Estimated by a model fitted to DFT

crystal  method  work of separation per unit area [J/m^2]
Au (100) covered by ZrH2 (101)  ML-predicted r2SCAN+rVV10  2.7
Im-3m Li(100) on R-3m Y2C(10-14)  ML-predicted r2SCAN+rVV10  1.1